The following values are all machine-learning estimates of the named functional's results, rather than calculations or measurements. Some random noise has been added.

The surrogate r2SCAN segregation energy for an interstitial Cu atom in the interfacial region of Sb/SiGe(110) (remark: an idealized interface) is -1.6 eV.
Checked the surrogate HSE06 stepwise interstitial binding energy for a vacancy whose nearest neighbours include one Se in silicon with an interstitial Nb atom attached (remark: all defects neutral) and got 2.8 eV.
In surrogate r2SCAN, the relaxed work of adhesion associated with In(101) on TeO2(101) (paratellurite structure) with 1.3e15 Si atoms per square centimetre trapped beneath the film (remark: not checked against measurements) is about 0.9 J/m2.
With exchange and correlation described by surrogate HSE06, the defect-pair binding energy (all species neutral, positive for attraction) for a single La atom replacing Cd and one Ni atom in place of a host Cd atom side by side in zinc-blende CdTe is about 0.7 eV.
The entry for the interface between V(110) and spinel-type MgAl2O4(001) containing 3.1e14 Mg atoms per square centimetre (remark: this method failed a lab check: a work of adhesion's change between two substrates) records the surrogate r2SCAN+rVV10 relaxed interfacial work of separation as 1.11 J/m2.
The surrogate HSE06 number for the binding energy (neutral pair relative to its separate neutral parts, positive if bound) of a pair of adjacent defects in silicon comprising substitutional Mg and a single Pd interstitial is 2.19 eV.
Surrogate r2SCAN+rVV10 | Tl(0001) on lithium metasilicate-type Li2SiO3(100) with 3.0 atoms of B per square nanometre trapped beneath the film (remark: this method failed a lab check: a work of adhesion's change between two substrates) | relaxed separation work | 0.3 J/m²
The table lists the surrogate HSE06 binding energy (cost of moving the two defects far apart, all species neutral) for Bi at a site normally held by Ga and an extra Co atom between lattice sites on neighbouring sites in zinc-blende GaAs as 1.0 eV.
The surrogate r2SCAN prediction for the dopant segregation energy of substitutional P sitting between the PtSn4 film and the SiGe(110) surface (remark: an idealized interface) is -1.2 eV.
Using surrogate r2SCAN+rVV10, we find that the interfacial work of separation for Pd(001) in contact with Sr-ended orthorhombic perovskite-type SrSnO3(010) across an interface containing N at an areal density of 10.7 nm^-2 (remark: this method failed a lab check: a work of adhesion's change between two substrates) is about 0.3 J/m2.
The table lists the surrogate r2SCAN segregation energy (best interface site versus semiconductor bulk, negative values favour pile-up) for Hf at an interstitial site at the interface of amorphous Hf0.7Al0.3O1.59N0.18 on SiGe(001) (remark: an idealized interface; a learned potential made the glass) as -4.9 eV.
The predicted pair dissociation energy (energy needed to split the neutral pair into isolated neutral defects) for a single Pd adatom directly beside Ru occupying one Mo site in monolayer MoSe2, using surrogate HSE06, is about 1.5 eV.
